* YGe3N5 (Aem2), N_i center: ML-r²SCAN with HSE06 band edges (remark: further charges may be stable) (+/0) defect level above the top of the valence band 1.73 eV
* HgGa4Sb4Te (R3m), V_Sb center: ML-HSE (remark: further charges may be stable) (+/0) defect level above the top of the valence band 0.06 eV
* Ba2GeSiP4 (Pm), V_P center: ML-DD-RSH-CAM (remark: further charges may be stable) (+/0) defect level above the top of the valence band 0.73 eV
* Zn4Ta2O9 (P-3c1), V_O center: ML-DD-RSH-CAM (remark: further charges may be stable) (+/0) defect level above the top of the valence band 4.18 eV
* MgTiN2 (I-42d), Co_Ti center: ML-r²SCAN with HSE06 band edges (remark: further charges may be stable) (+/0) defect level above the top of the valence band 1.13 eV
* Ba2ZrO4 (I4/mmm), Mn_Zr center: ML-HSE (remark: further charges may be stable) (+/0) defect level above the top of the valence band 0.38 eV
* BaPdSeO6 (P312), N_O center: ML-r²SCAN with HSE06 band edges (remark: further charges may be stable) (+/0) defect level above the top of the valence band 0.39 eV
* Sr4HfTiO8 (Pbam), Nb_Hf center: ML-r²SCAN with HSE06 band edges (remark: further charges may be stable) (+/0) defect level above the top of the valence band 3.73 eV
* Sr8Hg7BeS16 (P-1), Hg_i center: ML-HSE (remark: further charges may be stable) (+/0) defect level above the top of the valence band 1.80 eV
* BaSb2O6 (P-31m), interstitial O: ML-HSE (remark: further charges may be stable) (+/0) defect level above the top of the valence band 1.66 eV
* C16H6O8Pb2 (C2/m), Ba_O center: ML-HSE (remark: further charges may be stable) (+/0) defect level above the top of the valence band 2.08 eV
* Li2CaMgP2 (P3m1), P_Ca center: ML-DD-RSH-CAM (remark: further charges may be stable) (+/0) defect level above the top of the valence band 1.07 eV
* Y2O3 (Pnma), N_O center: ML-HSE (remark: further charges may be stable) (+/0) defect level above the top of the valence band 1.83 eV
* TiZn9C3Se2O15 (P21/c), Cl_Se center: ML-HSE (remark: further charges may be stable) (+/0) defect level above the top of the valence band 2.25 eV
* Sr2InSbN4 (Pmn21), Mo_N center: ML-r²SCAN with HSE06 band edges (remark: further charges may be stable) (+/0) defect level above the top of the valence band 1.65 eV
* ZnP2 (P43212), S_P center: ML-HSE (remark: further charges may be stable) (+/0) defect level above the top of the valence band 1.57 eV